Provenance: each value below was estimated by a machine-learned model emulating the named method, and none was calculated or measured. Some random noise has been added.

ML-r2SCAN | a layer of Ta(110) on a substrate of BaO-ended cubic perovskite-type BaTiO3(001) with 7.4e14 O atoms per square centimetre sandwiched between them (remark: not checked against measurements) | work of separation (relaxed separated slabs minus the joined interface, per unit area, with the impurity on its preferred side) | about 0.59 J/m²
Question: For Pd-ended delafossite-type PdCoO2(0001) coated with TiAl(101), with 0.20 ML of H at the boundary (remark: this method has passed no lab check, and failed one on pairs that react), what is the relaxed separation work in ML-r2SCAN+rVV10? Answer: 5.3 J/m2.
For a system consisting of the S-on-Si substitution at the interface between Nb2Se3 and Si(110) (remark: an idealized interface), the ML-r2SCAN dopant segregation energy (best interface site relative to the semiconductor interior, negative if the interface is preferred) is -2.6 eV.
The ML-HSE06 prediction for the pair binding strength (energy by which the neutral pair lies below its separate neutral constituents) of a single C atom replacing O and one Al atom in place of a host Ge atom in adjacent positions in the GeO2 (P42/mnm) lattice is -0.28 eV.
For a film of TiN(001) on MoSi2(001) (molybdenum disilicide structure) with 0.10 ML of Cr at the interface (remark: this method has passed no lab check, and failed one on pairs that react), the relaxed adhesion energy (work per area to split the interface, minimized over which surface keeps the impurity) at the ML-r2SCAN+rVV10 level of theory is 2.5 J/m².
According to ML-HSE06, the interstitial binding energy (relative to the existing neutral cluster and a distant neutral interstitial, positive if bound) for interstitial Nb attached to a complex of one vacancy and one Bi on adjoining lattice sites in silicon equals about 2.44 eV.
The ML-HSE06 result for the neutral-state binding energy of a single P atom replacing O and Co at a site normally held by Zr on neighbouring sites in ZrO2 is about 3.3 eV.
The ML-r2SCAN best-site segregation energy for B on a host lattice site at the interface that SiGe(001) forms with La5Si3 (relaxed from COD 1531377) (remark: an idealized interface) is -1.3 eV.
Going by ML-r2SCAN, the energy of segregation (dopant at the optimal interface site minus dopant in the semiconductor) for an interface between La and Si(110) containing the F_i defect (remark: an idealized interface) should be -3.3 eV.
Note on the nearest-neighbour configuration of the Co interstitial and an extra Fe atom between lattice sites in rutile TiO2: neutral-state binding energy with ML-HSE06 is about -0.3 eV.
